compound & space group & theory & result \\
\hline
BaAlSn$_3$BO$_9$ & Cm & ML-r2SCAN meta-GGA & electronic permittivity by r2SCAN 3.97 \\
CsMnP & P4/nmm & ML-HSE06 hybrid DFT & electronic permittivity 6.69 \\